Q: What does ML-r²SCAN give for the crystalline HfWN2/a-ZrO2 interface (remark: a learned potential made the glass)?
A: The work of separation W_sep without relaxation is 1.5 J/m2.

Q: What does ML-HSE give for Sr9Sb2PBr9 (P3)?
A: The estimated energy band gap is 2.2 eV.

Task: estimate the ML-r²SCAN result for AlIn2PdZn2 (P6_3/mmc, #194).
Answer: enthalpy of formation -0.2 eV per atom

Task: estimate the ML model of a learned potential result for amorphous Si0.55Y0.39Ta0.03Ti0.03O1.82.
Answer: mass per unit volume 3.7 g/cm^3

Task: estimate the ML-HSE result for amorphous As0.08Sb0.74Te0.18 (remark: a learned potential made the glass).
Answer: estimated band gap (tail states excluded) 1.1 eV

Q: What does ML-r2SCAN+rVV10 give for Sr3Si2P4 (P213)?
A: The enthalpy of formation is -1.0 eV per atom.

Q: What does an ML model of a dielectric-dependent hybrid + spin-orbit coupling give for KTaO3/CaZrO3 on BaZr0.5Sn0.5O3(001) (remark: this method failed a lab check)?
A: The conduction band step from KTaO3 to CaZrO3 is 1.9 eV.

Q: What does ML-r²SCAN give for crystalline Hf3Nb on amorphous Al2O3 with 2 O/nm² between them (remark: a learned potential made the glass)?
A: The work of separation W_sep without relaxation is 3.4 J/m2.

Task: estimate the ML-r²SCAN result for SiO2/HfO2 (amorphous, dipole layer: Tb oxide) (remark: a learned potential made the glass; this method failed a lab check; the HfO2 is largely crystalline).
Answer: threshold voltage shift ΔV_th -0.41 V

Task: estimate the ML model of a dielectric-dependent hybrid + spin-orbit coupling result for the lanthanum yttrium oxide–PbSnxTi1−xO3 (x = 0.75) heterointerface on Ba0.5Pb0.5TiO3(001) (remark: this method failed a lab check).
Answer: conduction band step from LaYO3 to PbSn0.75Ti0.25O3 -2.9 eV

Task: estimate the ML-r²SCAN result for Ge3PdY2 (Pmm2, #25).
Answer: shear modulus μ 39 GPa

Q: What does ML-r²SCAN give for CaScSn (Pnma, #62)?
A: The estimated energy band gap is 0.0 eV.

Q: What does ML-r²SCAN give for Al4BaS7 (Pmn2_1, #31)?
A: The electron band mass is 0.7 m_0.

Q: What does ML-r2SCAN+rVV10 give for a (001)-oriented BrSTi surface (Pmmn, #59)?
A: The surface energy σ is 0.1 J/m2.

Task: estimate the ML-r²SCAN result for Lu3Be3Ga2Cu2Rh5O20 (C2).
Answer: bulk elastic modulus 189 GPa

Q: What does ML-r²SCAN give for AsCa2Pd6 (C2/m, #12)?
A: The estimated energy band gap is 0.0 eV.

Task: estimate the ML-r²SCAN result for amorphous Si0.51P0.26Se0.23 (remark: a learned potential made the glass).
Answer: static relative permittivity 10

Q: What does ML-r²SCAN give for the Y impurity in Al at T = 700 K?
A: The free energy of grain boundary segregation is -0.9 eV.

Q: What does ML-r2SCAN with HSE06's shift give for amorphous Hf0.7La0.22P0.08O1.93 (remark: a learned potential made the glass; this method failed a lab check)?
A: The estimated Tauc gap is 5.6 eV.

Task: estimate the ML-r2SCAN+rVV10 result for amorphous Ga0.22W0.16In0.1Te0.52 (remark: a learned potential made the glass).
Answer: density (d) 6.6 g/cm^3

Q: What does ML-r²SCAN give for Hf3Ru20V5Zr2 (Cmcm, #63)?
A: The bulk elastic modulus is 256 GPa.

Task: estimate the ML-r2SCAN on a learned potential's paths result for Mn migration by the vacancy mechanism in Mn3Rh (Pm-3m) (path: the easiest).
Answer: migration energy 0.8 eV

Q: What does ML-r2SCAN with HSE06 band edges give for P on Si's site in Ca5Si2N6 (C2/m) (remark: further charges may be stable)?
A: The (0/−) defect level above the top of the valence band is 3.2 eV.

Q: What does ML-r2SCAN with hybrid band edges give for amorphous Ho0.7Be0.3O1.35 on InAs (remark: a learned potential made the glass; this method failed a lab check; 4f levels left out)?
A: The conduction band step from InAs to Ho0.7Be0.3O1.35 is 3.4 eV.